Predictions of a model fitted to DFT for materials that may not exist (not calculations):

[ML-DFT (r2SCAN)] Cr5O10Rb2(121) surface (space group P2/c): VBM depth below vacuum = 3.98 eV
[ML-r2SCAN, quasi-harmonic to first order] CuLi (space group P4/mmm): average linear CTE at 300 K (r2SCAN) = 27.8 ppm/K
[ML-r2SCAN+rVV10] amorphous Ta66Zr34 oxide (remark: a learned potential made the glass): density (d) = 7.04 g/cm3
[ML-DFT (r2SCAN)] thorium oxysulfide (space group P4/nmm): ε_∞ (r2SCAN) = 6.62
[ML-r2SCAN+rVV10] melt-quenched amorphous zinc aluminum indium oxide (Al/(Zn+Al+In) = 0.14, In/(Zn+Al+In) = 0.06) (remark: a learned potential made the glass): formation energy relative to the pure elements = -1.83 eV atom⁻¹
[ML-r2SCAN+rVV10] melt-quenched amorphous silicon tellurium oxide (Si0.68Te0.32O2) (remark: a learned potential made the glass): density (d) = 3.44 g/cm3
[ML-DFT (r2SCAN)] Ba9I16S4Sn3 (space group P2/m): ε_∞ (r2SCAN) = 4.36
[ML-DFT (r2SCAN)] Ga12Mo2Pd14Sc9 (space group Im-3m): heat of formation = -0.77 eV atom⁻¹